Neural-network predictions for materials that may not exist (not calculations).

TiIr2Si2 (P4/nmm) by ML-r2SCAN => estimated energy gap 0.0 eV
LaCu2Si2 (P-3m1) by ML-r2SCAN => estimated energy gap 0.0 eV
ScTa4C4 (P-3m1) by ML-r2SCAN => estimated energy gap 0.0 eV
stannite Cu2CoSiS4 by ML-r2SCAN => estimated energy gap 0.7 eV
C11H19N4O4P (P-1) by ML-r2SCAN+rVV10 => estimated energy gap 3.4 eV
RhPt3Al (Cmcm) by ML-r2SCAN => estimated energy gap 0.0 eV
SrMn4Cl12 (P4/mmm) by ML-r2SCAN => estimated energy gap 0.0 eV
CuAu5In2 (I4/m) by ML-r2SCAN => estimated energy gap 0.0 eV
Na2Ag2CdBr6 (C2/m) by ML-r2SCAN+rVV10 => estimated energy gap 2.4 eV
MnSn3Ge8Te12 (Cm) by ML-r2SCAN+rVV10 => estimated energy gap 0.3 eV
LaAu3In4 (P4/mmm) by ML-r2SCAN+rVV10 => estimated energy gap 0.0 eV
IrPtS4 (P2/m) by ML-r2SCAN+rVV10 => estimated energy gap 0.0 eV
MoCrP (Pnma) by ML-r2SCAN => estimated energy gap 0.0 eV
BiZn2VO6 (P-1) by ML-r2SCAN+rVV10 => estimated energy gap 3.0 eV
Pd2IrO5 (P-1) by ML-r2SCAN => estimated energy gap 0.0 eV
Nb4Cr3Co8B (I4/mmm) by ML-r2SCAN => estimated energy gap 0.0 eV